Machine-learning estimates, not calculations

NaBr(100) [Fm-3m] deposited on MgS(100) [Fm-3m] by ML-predicted r2SCAN+rVV10 → W_sep 0.23 J/m^2
TaN-terminated Ta2N(10−11) (ε-Fe2N type)/V(110) interface by ML-predicted r2SCAN+rVV10 (remark: this method has passed no lab check, and failed one on pairs that react) → W_sep 4.22 J/m^2
R32 Ni3Se2(10-11) on P63/mmc PdTe(10-10) by ML-predicted r2SCAN+rVV10 → W_sep 0.82 J/m^2
LaBr3(11-20) [P63/m] deposited on CuBS2(110) [I-42d] by ML-predicted r2SCAN+rVV10 → W_sep 0.22 J/m^2
Pd2Si(0001) [P-62m] deposited on Nb2O5(100) [C2/c] by ML-predicted r2SCAN+rVV10 (remark: this method failed a lab check: work of separation) → W_sep 1.14 J/m^2
LaSn3(110) [Pm-3m] deposited on KYS2(10-14) [R-3m] by ML-predicted r2SCAN+rVV10 (remark: this method failed a lab check: work of separation) → W_sep 0.61 J/m^2
F-43m SiC(110) on P4/nmm SrHCl(001) by ML-predicted r2SCAN+rVV10 → W_sep 0.36 J/m^2
Nd2O2Se(0001) [P-3m1] deposited on AlInP2(100) [P-4m2] [zincblende (110)] by ML-predicted r2SCAN+rVV10 → W_sep 0.82 J/m^2